Surrogate-model predictions

Formula  Theory  Remark  Interfacial work of separation [J m-2]
orthorhombic Pd3B(110) on an orthorhombic titanium monosilicide (210) substrate  ML-estimated r2SCAN+rVV10  -  3.42
cubic aluminum(100) on a tetragonal Sr2Nb5O9(001) substrate  ML-estimated r2SCAN+rVV10  -  1.06
rhombohedral bismuth selenide (0001) on a tetragonal Ba2OTe(001) substrate  ML-estimated r2SCAN+rVV10  -  0.36
hexagonal titanium diboride (10-11) on a cubic copper(100) substrate  ML-estimated r2SCAN+rVV10  -  3.25
hexagonal CoSn(20-21) on a hexagonal tantalum diboride (0001) substrate  ML-estimated r2SCAN+rVV10  -  3.94
orthorhombic zirconium monogermanide (001) on a cubic gallium phosphide (110) substrate  ML-estimated r2SCAN+rVV10  this method failed a lab check: work of separation  1.4
orthorhombic chromium monoboride (010) on a hexagonal LaGa2(0001) substrate  ML-estimated r2SCAN+rVV10  -  3.43
Fm-3m SrO(100) on Pn-3m Cu2O(110)  ML-estimated r2SCAN+rVV10  -  1.55